Machine-learning estimates:

We ran ML-r2SCAN+rVV10 on amorphous Sb55Ag45 oxide (remark: a learned potential made the glass) and found that its modulus of elasticity in tension is 60 GPa.
When diffusion of interstitial Mg in AuMg (space group Pm-3m) (path: the easiest) is calculated with ML-r2SCAN on a learned potential's paths, the migration barrier is 0.16 eV.
When a ScRh contact to α-Ga₂O₃(0001) is calculated with ML-r2SCAN with HSE06 band edges (remark: this method failed a lab check), the φBn is 0.11 eV.
We ran ML-r2SCAN meta-GGA on Pd₄Pt₂Ir (space group Pmn2₁) and found that its rigidity modulus is 67 GPa.